Task: estimate the ML-HSE06+SOC result for the InGaAs (In content 87.5%)/In<sub>0.25</sub>Ga<sub>0.75</sub>As<sub>0.5625</sub>Sb<sub>0.4375</sub> heterojunction grown on InP(001) (remark: this method failed a lab check).
Answer: conduction band offset ΔE<sub>c</sub> (positive if lower in the first layer) 0.47 eV

Task: estimate the ML-HSE06+SOC result for the Cd<sub>0.8125</sub>Mg<sub>0.1875</sub>S<sub>0.75</sub>Se<sub>0.25</sub>/In<sub>0.75</sub>Al<sub>0.25</sub>As<sub>0.25</sub>P<sub>0.75</sub> heterojunction grown on GaSb(110) (remark: this method failed a lab check).
Answer: conduction band offset ΔE<sub>c</sub> (positive if lower in the first layer) 0.02 eV

Task: estimate the ML-HSE06+SOC result for the InGaAs (In content 75%)/Al<sub>0.6875</sub>Ga<sub>0.3125</sub>As<sub>0.4375</sub>Sb<sub>0.5625</sub> heterojunction grown on InP(110) (remark: this method failed a lab check).
Answer: conduction band offset ΔE<sub>c</sub> (positive if lower in the first layer) 1.02 eV

Task: estimate the ML-HSE06+SOC result for the InGaAs (In content 81.25%)/AlGaSb (Al content 56.25%) heterojunction grown on GaSb(001) (remark: this method failed a lab check).
Answer: conduction band offset ΔE<sub>c</sub> (positive if lower in the first layer) 1.34 eV

Task: estimate the ML-HSE06+SOC result for the In<sub>0.5625</sub>Ga<sub>0.4375</sub>As<sub>0.9375</sub>P<sub>0.0625</sub>/AlSb heterojunction grown on InP(001) (remark: this method failed a lab check).
Answer: conduction band offset ΔE<sub>c</sub> (positive if lower in the first layer) 0.85 eV

Task: estimate the ML-HSE06+SOC result for the In<sub>0.3125</sub>Ga<sub>0.6875</sub>As<sub>0.75</sub>Sb<sub>0.25</sub>/Zn<sub>0.1875</sub>Mg<sub>0.8125</sub>S<sub>0.625</sub>Te<sub>0.375</sub> heterojunction grown on GaAs(110) (remark: this method failed a lab check).
Answer: conduction band offset ΔE<sub>c</sub> (positive if lower in the first layer) 0.56 eV

Q: What does ML-HSE06+SOC give for In0.875Al0.125As/Al0.125Ga0.875As0.625Sb0.375 on InP(001) (remark: this method failed a lab check)?
A: The conduction band offset ΔE<sub>c</sub> (positive if lower in the first layer) is 0.47 eV.

Task: estimate the ML-HSE06+SOC result for the InAlP (In content 37.5%)/GaPSb (Sb content 31.25%) heterojunction grown on Si<sub>0.0625</sub>Ge<sub>0.9375</sub>(001) (remark: this method failed a lab check).
Answer: conduction band offset ΔE<sub>c</sub> (positive if lower in the first layer) 0.29 eV

Q: What does ML-HSE06+SOC give for the CdSe/Zn<sub>0.0625</sub>Cd<sub>0.5625</sub>Mg<sub>0.375</sub>S<sub>0.375</sub>Te<sub>0.625</sub> heterojunction grown on GaAs(001) (remark: this method failed a lab check)?
A: The conduction band offset ΔE<sub>c</sub> (positive if lower in the first layer) is 0.69 eV.

Q: What does ML-HSE06+SOC give for the In<sub>0.5</sub>Ga<sub>0.5</sub>As<sub>0.5625</sub>P<sub>0.4375</sub>/In<sub>0.75</sub>Al<sub>0.1875</sub>Ga<sub>0.0625</sub>As heterojunction grown on In<sub>0.375</sub>Al<sub>0.625</sub>As(001) (remark: this method failed a lab check)?
A: The conduction band offset ΔE<sub>c</sub> (positive if lower in the first layer) is -0.16 eV.

Task: estimate the ML-HSE06+SOC result for GaAs0.5P0.5/In0.3125Ga0.6875P on Si(110) (remark: this method failed a lab check).
Answer: conduction band offset ΔE<sub>c</sub> (positive if lower in the first layer) -0.08 eV

Task: estimate the ML-HSE06+SOC result for AlAs0.9375P0.0625/GaAs on Al0.1875Ga0.8125P(001) (remark: this method failed a lab check).
Answer: conduction band offset ΔE<sub>c</sub> (positive if lower in the first layer) 0.43 eV

Task: estimate the ML-HSE06+SOC result for the CdSTe (Te content 12.5%)/In<sub>0.4375</sub>Al<sub>0.5625</sub>As<sub>0.625</sub>P<sub>0.375</sub> heterojunction grown on CdS<sub>0.75</sub>Se<sub>0.25</sub>(001) (remark: this method failed a lab check).
Answer: conduction band offset ΔE<sub>c</sub> (positive if lower in the first layer) 0.77 eV

Task: estimate the ML-HSE06+SOC result for Si0.8125Ge0.1875/Si on Ge(001) (remark: this method failed a lab check).
Answer: conduction band offset ΔE<sub>c</sub> (positive if lower in the first layer) -0.14 eV

Q: What does ML-HSE06+SOC give for the In<sub>0.5</sub>Ga<sub>0.5</sub>As<sub>0.9375</sub>P<sub>0.0625</sub>/InP heterojunction grown on InAs<sub>0.125</sub>P<sub>0.875</sub>(001) (remark: this method failed a lab check)?
A: The conduction band offset ΔE<sub>c</sub> (positive if lower in the first layer) is 0.28 eV.

Task: estimate the ML-HSE06+SOC result for the ZnCdSe (Zn content 56.25%)/MgSTe (Te content 6.25%) heterojunction grown on In<sub>0.125</sub>Ga<sub>0.875</sub>As(110) (remark: this method failed a lab check).
Answer: conduction band offset ΔE<sub>c</sub> (positive if lower in the first layer) 0.92 eV

Task: estimate the ML-HSE06+SOC result for In0.125Al0.875N/In0.125Al0.375Ga0.5N on AlN(0001) (remark: this method failed a lab check).
Answer: conduction band offset ΔE<sub>c</sub> (positive if lower in the first layer) -0.59 eV

Q: What does ML-HSE06+SOC give for the GaAsSb (Sb content 43.75%)/Hg<sub>0.5</sub>Zn<sub>0.25</sub>Cd<sub>0.25</sub>S<sub>0.1875</sub>Se<sub>0.8125</sub> heterojunction grown on InP(001) (remark: this method failed a lab check)?
A: The conduction band offset ΔE<sub>c</sub> (positive if lower in the first layer) is -0.80 eV.

Task: estimate the ML-HSE06+SOC result for the SiGe (Ge content 90.625%)/SiGe (Ge content 50%) heterojunction grown on GaAs(110) (remark: this method failed a lab check).
Answer: conduction band offset ΔE<sub>c</sub> (positive if lower in the first layer) -0.13 eV

Task: estimate the ML-HSE06+SOC result for the In<sub>0.625</sub>Al<sub>0.375</sub>As<sub>0.75</sub>Sb<sub>0.25</sub>/In<sub>0.3125</sub>Al<sub>0.6875</sub>As<sub>0.875</sub>Sb<sub>0.125</sub> heterojunction grown on GaSb(001) (remark: this method failed a lab check).
Answer: conduction band offset ΔE<sub>c</sub> (positive if lower in the first layer) 0.30 eV

Task: estimate the ML-HSE06+SOC result for the HgMgTe (Hg content 37.5%)/Hg<sub>0.375</sub>Mg<sub>0.625</sub>S<sub>0.4375</sub>Te<sub>0.5625</sub> heterojunction grown on CdTe(001) (remark: this method failed a lab check).
Answer: conduction band offset ΔE<sub>c</sub> (positive if lower in the first layer) -0.28 eV

Task: estimate the ML-HSE06+SOC result for the Hg<sub>0.4375</sub>Cd<sub>0.5625</sub>S<sub>0.375</sub>Se<sub>0.625</sub>/In<sub>0.25</sub>Al<sub>0.125</sub>Ga<sub>0.625</sub>As<sub>0.125</sub>Sb<sub>0.875</sub> heterojunction grown on In<sub>0.3125</sub>Ga<sub>0.6875</sub>As(001) (remark: this method failed a lab check).
Answer: conduction band offset ΔE<sub>c</sub> (positive if lower in the first layer) 1.11 eV

Q: What does ML-HSE06+SOC give for the InGaAs (In content 68.75%)/GaAsP (P content 43.75%) heterojunction grown on GaAs(001) (remark: this method failed a lab check)?
A: The conduction band offset ΔE<sub>c</sub> (positive if lower in the first layer) is 0.76 eV.

Task: estimate the ML-HSE06+SOC result for the SiSn (Sn content 12.5%)/Sn heterojunction grown on Si<sub>0.5</sub>Ge<sub>0.5</sub>(001) (remark: this method failed a lab check).
Answer: conduction band offset ΔE<sub>c</sub> (positive if lower in the first layer) 0.24 eV

Task: estimate the ML-HSE06+SOC result for ZnS0.0625Se0.9375/In0.4375Al0.125Ga0.4375P on InP(001) (remark: this method failed a lab check).
Answer: conduction band offset ΔE<sub>c</sub> (positive if lower in the first layer) 0.07 eV

Task: estimate the ML-HSE06+SOC result for the AlGaAs (Al content 56.25%)/In<sub>0.3125</sub>Al<sub>0.1875</sub>Ga<sub>0.5</sub>As heterojunction grown on GaAs(110) (remark: this method failed a lab check).
Answer: conduction band offset ΔE<sub>c</sub> (positive if lower in the first layer) -0.35 eV

Q: What does ML-HSE06+SOC give for the In<sub>0.25</sub>Ga<sub>0.75</sub>As<sub>0.125</sub>Sb<sub>0.875</sub>/Cd<sub>0.875</sub>Zn<sub>0.125</sub>Se<sub>0.1875</sub>Te<sub>0.8125</sub> heterojunction grown on GaSb(001) (remark: this method failed a lab check)?
A: The conduction band offset ΔE<sub>c</sub> (positive if lower in the first layer) is 0.17 eV.

Q: What does ML-HSE06+SOC give for GaSb/In0.6875Al0.125Ga0.1875As0.1875P0.8125 on GaSb(110) (remark: this method failed a lab check)?
A: The conduction band offset ΔE<sub>c</sub> (positive if lower in the first layer) is -0.66 eV.

Q: What does ML-HSE06+SOC give for the ZnCdSe (Zn content 81.25%)/Al<sub>0.6875</sub>Ga<sub>0.3125</sub>As<sub>0.5625</sub>P<sub>0.4375</sub> heterojunction grown on AlAs<sub>0.875</sub>P<sub>0.125</sub>(001) (remark: this method failed a lab check)?
A: The conduction band offset ΔE<sub>c</sub> (positive if lower in the first layer) is 0.26 eV.

Task: estimate the ML-HSE06+SOC result for In0.5Al0.1875Ga0.3125As/ZnSe on GaAs(001) (remark: this method failed a lab check).
Answer: conduction band offset ΔE<sub>c</sub> (positive if lower in the first layer) 0.32 eV

Task: estimate the ML-HSE06+SOC result for the Ge/ZnS<sub>0.125</sub>Se<sub>0.5</sub>Te<sub>0.375</sub> heterojunction grown on GaAs(001) (remark: this method failed a lab check).
Answer: conduction band offset ΔE<sub>c</sub> (positive if lower in the first layer) 0.25 eV

Task: estimate the ML-HSE06+SOC result for the GaAsP (P content 18.75%)/In<sub>0.25</sub>Al<sub>0.5</sub>Ga<sub>0.25</sub>P heterojunction grown on GaAs(001) (remark: this method failed a lab check).
Answer: conduction band offset ΔE<sub>c</sub> (positive if lower in the first layer) -0.08 eV